# Values estimated by a neural network for known or invented materials (not calculations)

Crystal & Space group & System & Theory & Energy of formation [eV] \\
\hline
ErPtIn$_{3}$ & I4mm, #107 & neutral erbium vacancy (V$_\text{Er}$), Er-rich & ML-DFT (r2SCAN) & 2.77 \\
GdNb$_{4}$S$_{5}$O$_{6}$ & P1, #1 & neutral niobium vacancy (V$_\text{Nb}$), Nb-rich & ML-DFT (r2SCAN) & 4.73 \\
SrCoZn11 & C2/m & neutral Zn vacancy, Zn-rich & ML-DFT (r2SCAN) & 0.78 \\
SrPdSn & Pnma, #62 & neutral strontium vacancy (V$_\text{Sr}$), Sr-rich & ML-DFT (r2SCAN) & 2.70 \\
USr$_{3}$ & Pm-3m, #221 & neutral uranium vacancy (V$_\text{U}$), U-rich & ML-DFT (r2SCAN) & 0.70 \\
Ti$_{26}$P$_{3}$Cr$_{3}$N$_{32}$ & R32, #155 & neutral nitrogen vacancy (V$_\text{N}$), N-rich & ML-DFT (r2SCAN) & 1.01 \\
bismuth(III) nitride & R3m, #160 & neutral bismuth vacancy (V$_\text{Bi}$), Bi-rich & ML-r²SCAN+rVV10 & 2.14 \\
Y$_{6}$CSe$_{2}$ & P2$_{1}$/c, #14 & neutral carbon vacancy (V$_\text{C}$), C-rich & ML-DFT (r2SCAN) & 1.75 \\
Eu$_{3}$PaO$_{6}$ & R-3, #148 & neutral oxygen vacancy (V$_\text{O}$), O-rich & ML-DFT (r2SCAN) & 6.14 \\
MoFeRa$_{2}$O$_{6}$ & #71 & neutral missing molybdenum atom, Mo-rich regime & ML-r²SCAN+U & 6.16 \\
Mg2Ga2Se5 & P-3m1 & neutral Se vacancy, Se-rich & ML-r²SCAN+rVV10 & 1.81 \\
Zn$_{3}$GaRhO$_{6}$ & R3m, #160 & neutral zinc vacancy (V$_\text{Zn}$), Zn-rich & ML-DFT (r2SCAN) & 4.00 \\